Surrogate-model predictions for possibly hypothetical materials.

Task: estimate the ML-r2SCAN result for HfSc3Rh2Au2 (Pbam).
Answer: elastic shear modulus 39 GPa

Task: estimate the ML-r2SCAN result for SrMnFeSi2 (I-4m2).
Answer: elastic shear modulus 55 GPa